Estimates for ideal, clean interfaces

the SrMg (110)/MnF2 (100) interface was studied in surrogate r²SCAN+rVV10 (remark: this method failed a lab check: work of separation), where its work of interfacial separation equals 2.12 J/m2.
the Sr2Nb5O9 (001)/IrAs3 (100) interface was studied in surrogate r²SCAN+rVV10 (remark: this method failed a lab check: work of separation), where its work of interfacial separation equals 1.5 J/m2.
I4/mmm Gd2BiO2(001) on I4/mmm Ba2SnO4(001) was studied in surrogate r²SCAN+rVV10 (remark: this method failed a lab check: work of separation), where its work of interfacial separation equals 1.44 J/m2.
Within surrogate r²SCAN+rVV10, the CaMg2N2 (0001)/MgBe2N2 (0001) interface is found to have a work of interfacial separation of 0.54 J/m2.
Within surrogate r²SCAN+rVV10, Na(110) on PtCoO2(01−12) (delafossite structure) (remark: this method has passed no lab check, and failed one on pairs that react) is found to have a work of separation (WoS) of 1.54 J/m2.
the Pd3S (110)/KAs (001) interface was studied in surrogate r²SCAN+rVV10 (remark: this method failed a lab check: work of separation), where its work of interfacial separation equals 1.2 J/m2.
an Ir (001) coating on diamond-type C (111) was studied in surrogate r²SCAN+rVV10 (remark: this method failed its lab check), where its work of separation (WoS) equals 2.86 J/m2.
Within surrogate r²SCAN+rVV10, the TaO2 (110)/FeRh (110) interface is found to have a work of interfacial separation of 1.91 J/m2.